{"compound": "Au2 K1 Na1 O4", "space_group": "C2/m, #12", "method": "ML-HSE06", "ε∞": 4.12}
{"compound": "Li1 Lu1 Se6 Si2", "space_group": "Cc, #9", "method": "ML-HSEsol", "ε∞": 5.34}
{"compound": "Ag4 Br7 Cl1 Fe2", "space_group": "I-42m, #121", "method": "ML-r2SCAN+U+rVV10 and HSE06", "ε∞": 3.80}
{"compound": "Ag1 Li1 Pu1 S3", "space_group": "P2_1/m, #11", "method": "ML-r2SCAN", "electronic part of the relative permittivity at the r²SCAN level": 8.6}
{"compound": "Ba1 O6 Ra1 Sn4", "space_group": "Pcca, #54", "method": "ML-r2SCAN and r2SCAN+rVV10", "ε∞": 4.79}
{"compound": "Ca3 In2 O18 Se6", "space_group": "C2, #5", "method": "ML-r2SCANh", "ε∞": 3.17}
{"compound": "Bi3 In1 Mo2 O12", "space_group": "P2_1/m, #11", "method": "ML-HSE06, on the structure from r2SCAN+U", "ε∞": 4.89}
{"compound": "WSO6", "space_group": "P21/c", "method": "ML-r2SCAN", "ε∞": 4.06}
{"compound": "Bi1 F6 K1 Tl1", "space_group": "P31c, #159", "method": "ML-r2SCAN0", "ε∞": 2.62}
{"compound": "Ni1 O12 Pd1 V4", "space_group": "R32, #155", "method": "ML-r2SCAN+U and HSE06", "ε∞": 4.22}
{"compound": "Al6 F21 Na1 Tl2", "space_group": "C2, #5", "method": "ML-HSE06", "ε∞": 2.19}
{"compound": "Ce4 Pu2 S13 Te1", "space_group": "P1, #1", "method": "ML-r2SCAN and r2SCAN+rVV10", "ε∞": 11.9}
{"compound": "C12H17MnN3", "space_group": "P-1, #2", "method": "ML-r2SCAN", "electronic part of the relative permittivity at the r²SCAN level": 2.88}
{"compound": "Ba8 H1 Ir2 Lu1 O17 Ti1", "space_group": "Pmc2_1, #26", "method": "ML-r2SCAN", "electronic part of the relative permittivity at the r²SCAN level": 4.93}
{"compound": "Ba1 O7 Sn1 Ti2", "space_group": "C2, #5", "method": "ML-HSE06", "ε∞": 3.83}
{"compound": "Sr2VO4Br", "space_group": "Pbcm", "method": "ML-HSE06", "ε∞": 3.21}
{"compound": "F18 Fe3 K3 Ti1", "space_group": "P-1, #2", "method": "ML-HSE06, on the structure from r2SCAN+U", "ε∞": 2.48}
{"compound": "Be3 Cd1 F12 Mg1 Rb2", "space_group": "Pmm2, #25", "method": "ML-r2SCAN", "electronic part of the relative permittivity at the r²SCAN level": 1.98}
{"compound": "Ba1 C1 Cs1 F1 O3", "space_group": "P-62m, #189", "method": "ML-HSE06", "ε∞": 2.45}
{"compound": "Cs2Rb3NaTa2O8", "space_group": "R3", "method": "ML-PBE0", "ε∞": 2.47}
{"compound": "Bi1 O5 Re1", "space_group": "P2_12_12_1, #19", "method": "ML-HSE06", "ε∞": 3.75}
{"compound": "In1 K1 Se2", "space_group": "R-3m, #166", "method": "ML-r2SCAN", "electronic part of the relative permittivity at the r²SCAN level": 6.00}
{"compound": "F6 Fe1 Hf1", "space_group": "Immm, #71", "method": "ML-PBEsol+U", "ε∞": 2.18}
{"compound": "C7H4O3S", "space_group": "R-3", "method": "ML-r2SCAN", "ε∞": 3.18}